{"formula": "MoB2O6", "sg": "P2_1", "xc": "ML-HSE06, on the structure from r2SCAN+U", "ion-clamped dielectric constant": 3.16}
{"formula": "Ba4PtS6", "sg": "R-3c", "xc": "ML-r²SCAN", "ion-clamped dielectric constant": 5.92}
{"formula": "Sr3Lu4O9", "sg": "R3", "xc": "ML-r²SCAN", "ion-clamped dielectric constant": 3.75}
{"formula": "Cu2Ta4O11", "sg": "P21/c", "xc": "ML-r²SCAN", "clamped-ion permittivity ε∞ computed with the r2SCAN functional": 6.28}
{"formula": "RbKCdBr4", "sg": "P2_1/m", "xc": "ML-HSE06", "ion-clamped dielectric constant": 2.82}
{"formula": "Sr2GaAlO5", "sg": "Ima2", "xc": "ML-HSE06", "ion-clamped dielectric constant": 3.25}
{"formula": "Na2Cu2TeO6", "sg": "C2/m", "xc": "ML-HSE06", "ion-clamped dielectric constant": 3.33}
{"formula": "Ba3InBr3F6", "sg": "P6_3/m", "xc": "ML-HSE06", "ion-clamped dielectric constant": 2.85}